At the ML-r2SCAN+rVV10 level, rhombohedral RbTmO2(10-14) grown on InSe(0001) (P6_3/mmc) shows a shortest nearest-neighbour distance across the interface of 3.35 Å.
At the ML-r2SCAN+rVV10 level, tetragonal ZrSiO4(100) grown on rhombohedral CaSnF6(11-20), lattice match 3 shows an interfacial dipole of 0.01 eV.
At the ML-r2SCAN level, Li9B10C10 (No. 187) shows a spectral width of the hyperbolic regime of 0.442 eV.
At the ML-r2SCAN+rVV10 shifted to the HSE06 gap level, K4La3ScGe4S16 (P21/m) shows a coefficient of direct absorption for 589 nm light of 0.0 per μm.
According to ML-r2SCAN, K8SeS3O16 (No. 157) has a gravimetric heat capacity at constant volume (298 K) of 0.692 J/g·K.
According to ML-r2SCAN, Mn3BaIr2Al3 (No. 189) has a minimum unscreened plasma frequency of 1.89 eV.
At the ML-r2SCAN+U and HSE06 level, MnInAlI6 (No. 149) shows an elastic stiffness constant C11 of 29 GPa.
According to ML-r2SCAN, Ca4Zn3In3Sn2 (No. 5) has an electrical resistivity times electron MFP of 31.0 ×10⁻¹⁶ Ω m².
At the ML-r2SCAN+U level, Co10Sc3O16 (No. 166) (evaluated at temperature T = 300 K) shows a median mean free path of heat-carrying phonons of 94 nm.
At the ML-r2SCAN level, Ba2Am(BO3)2 (C2/m) shows an elastic stiffness constant C12 of 59 GPa.
At the ML-r2SCAN level, Ti2ScAl6 (No. 191) shows an interband ε2 at 2 eV of 18.7.
According to ML-r2SCAN, YPdAu4 (No. 123) has a V/N of 18.6 Å³ per atom.
According to ML-r2SCAN+U, SrUVGeO6 (I222) has a splitting between the top valence band and the next same-spin band of 0.009 eV.
At the ML-r2SCAN level, TaH4YbBr3 (No. 146) shows a formation energy per atom including spin-orbit coupling of -0.94 eV atom⁻¹.
At the ML-r2SCAN level, FeCo5Ni2 (No. 139) shows a net magnetization of 1.795 T.
According to ML-r2SCAN with HSE06 band edges, O-site Cl in ordered Sn0.5Ge0.5O2 (No. 109) (optimal growth conditions for forming the defect) (remark: further charges may be stable) has a charge-state 0 formation energy (EF at the VB maximum) of 2.98 eV.
According to ML-r2SCAN+rVV10 and r2SCAN, CuCdGaTe3 (Cm) has a maximum effective transverse piezoelectric stress constant of a clamped thin film of 0.099 C m⁻².
According to ML-r2SCAN+rVV10, I4/mmm CaO2(001) on Fm-3m Mg2Ge(111) has an interfacial dipole of 0.59 eV.
At the ML-r2SCAN+rVV10 level, AlIn4Te8 (No. 216) shows an elastic stiffness constant C12 of 34 GPa.
According to ML-r2SCAN, La2AlS (No. 63) has a DOS(EF) of 0.61 per eV per atom.
At the ML-r2SCAN level, Sr6Ca5Y6Zn3Au (No. 4) shows a root-mean-square Fermi velocity of 1.68 ×10⁵ m/s.
At the ML-r2SCAN+rVV10 level, Sr2AgZn3Te4 (No. 115) shows an imaginary part of the relative permittivity at 633 nm of 4.0.
According to ML-r2SCAN, SrMg14Cu2SnRh4 (Pmma) has an unscreened intraband plasma energy of 3.76 eV.
At the ML-r2SCAN level, the (01-12) face of SmBiO3 (No. 148) (remark: 4f levels left out) shows an estimated surface bandgap Eg of 3.09 eV.